Machine-learning estimates, not calculations

{"compound": "Sr(111) on B-ended ZrB2(0001) (aluminium diboride structure)", "method": "ML-estimated r2SCAN+rVV10", "remark": "this method has passed no lab check, and failed one on pairs that react", "interface separation energy [J m-2]": 3.25}